Estimates for ideal, clean interfaces

[ML-r²SCAN+rVV10] Pm-3m SrZrO3(110) on I4/mcm TlInTe2(110): work of interfacial separation = 1 J/m2
[ML-r²SCAN+rVV10] CoAl2O4 (100) [Fd-3m]/NaBr (100) [Fm-3m] interface: work of interfacial separation = 0.9 J/m2
[ML-r²SCAN+rVV10] I41md NbAs(001) on R-3m KErTe2(10-11) (remark: this method failed a lab check: work of separation): work of interfacial separation = 1.1 J/m2
[ML-r²SCAN+rVV10] P-43m Cu3TaSe4(110) on Fm-3m Na2S(110): work of interfacial separation = 0.8 J/m2
[ML-r²SCAN+rVV10] P63/mmc Ti2GaN(10-10) on Fddd BaAu2P4(001) (remark: this method failed a lab check: work of separation): work of interfacial separation = 1.8 J/m2
[ML-r²SCAN+rVV10] Pm-3m ScPt3(100) on Im-3m Cr(100): work of interfacial separation = 4.5 J/m2
[ML-r²SCAN+rVV10] Li3PO4 (100) [Pnma]/Cu2HgSiS4 (110) [Pmn21] interface: work of interfacial separation = 0.3 J/m2
[ML-r²SCAN+rVV10] KMgF3 (110) [Pm-3m]/ZnF2 (110) [P42/mnm] interface: work of interfacial separation = 1 J/m2
[ML-r²SCAN+rVV10] KMgF3 (110) [Pm-3m]/Ag2SO4 (011) [Fddd] interface: work of interfacial separation = 0.9 J/m2
[ML-r²SCAN+rVV10] SrPd2 (100) [Fd-3m]/NdScO3 (100) [Pnma] interface (remark: this method failed a lab check: work of separation): work of interfacial separation = 1.4 J/m2
[ML-r²SCAN+rVV10] P63/mcm Sc5Ge3(0001) on P-6m2 InSe(0001) (remark: this method failed a lab check: work of separation): work of interfacial separation = 1.9 J/m2
[ML-r²SCAN+rVV10] Pb2ZrTiO6 (100) [I4mm] [perovskite (110)]/LaScO3 (100) [Pnma] interface: work of interfacial separation = 2.8 J/m2
[ML-r²SCAN+rVV10] Sm (0001) [P63/mmc]/TbHg (110) [Pm-3m] interface: work of interfacial separation = 2.2 J/m2
[ML-r²SCAN+rVV10] Sr2Nb2O7 (010) [Cmc21]/ZrGeTe4 (010) [Cmc21] interface: work of interfacial separation = 0.2 J/m2
[ML-r²SCAN+rVV10] ZnSe (110) [F-43m]/RbTmS2 (0001) [R-3m] interface: work of interfacial separation = 0.2 J/m2
[ML-r²SCAN+rVV10] Pt3Sn (111) in contact with Ti-terminated Ti3AlC2 (0001) (remark: this method has passed no lab check, and failed one on pairs that react): work of separation (WoS) = 5 J/m2
[ML-r²SCAN+rVV10] V (110) in contact with anatase-type TiO2 (001) (remark: this method failed a lab check: a work of adhesion's change between two substrates): work of separation (WoS) = 3 J/m2
[ML-r²SCAN+rVV10] V3B4 (001) [Immm]/LaB6 (111) [Pm-3m] interface: work of interfacial separation = 3 J/m2
[ML-r²SCAN+rVV10] Nb3Te (111) [Pm-3n]/LaMg2 (111) [Fd-3m] interface: work of interfacial separation = 2.3 J/m2
[ML-r²SCAN+rVV10] CuAlTe2 (110) [I-42d]/Cs2ZrCl6 (110) [Fm-3m] interface: work of interfacial separation = 0.2 J/m2
[ML-r²SCAN+rVV10] PrHg (110) [Pm-3m]/Co2Si (100) [Pnma] interface: work of interfacial separation = 3.6 J/m2
[ML-r²SCAN+rVV10] YPt3 (110) [Pm-3m]/Cr2AlC (10-10) [P63/mmc] interface: work of interfacial separation = 3.2 J/m2
[ML-r²SCAN+rVV10] TiSb2 (101) [I4/mcm]/Ca4P2O (001) [I4/mmm] interface (remark: this method failed a lab check: work of separation): work of interfacial separation = 0.9 J/m2
[ML-r²SCAN+rVV10] NiB (010) [Cmcm]/Ti3Al (0001) [P63/mmc] interface: work of interfacial separation = 4 J/m2
[ML-r²SCAN+rVV10] Ba3SiO5 (110) [I4/mcm]/ZnO (11-20) [P63mc] interface: work of interfacial separation = 1.6 J/m2
[ML-r²SCAN+rVV10] YNi2 (110) [Fd-3m]/PrMg (110) [Pm-3m] interface: work of interfacial separation = 2.8 J/m2
[ML-r²SCAN+rVV10] Cmcm NbB(001) on Fm-3m NdSe(100): work of interfacial separation = 2.3 J/m2
[ML-r²SCAN+rVV10] MoP (0001) [P-6m2]/Si2N2O (100) [Cmc21] interface (remark: this method failed a lab check: work of separation): work of interfacial separation = 3.2 J/m2
[ML-r²SCAN+rVV10] SrCaSi (100) [Pnma]/MgTa2O6 (100) [P42/mnm] interface: work of interfacial separation = 1.1 J/m2
[ML-r²SCAN+rVV10] TaN (10-10) [P-6m2]/KMgH3 (110) [Pm-3m] interface (remark: this method failed a lab check: work of separation): work of interfacial separation = 1.1 J/m2
[ML-r²SCAN+rVV10] Amm2 BaTiO3(100) on P-3m1 Pr2O2Se(01-11): work of interfacial separation = 1.5 J/m2
[ML-r²SCAN+rVV10] CuPN2 (110) [I-42d]/GeSe (100) [Pnma] interface: work of interfacial separation = 0.6 J/m2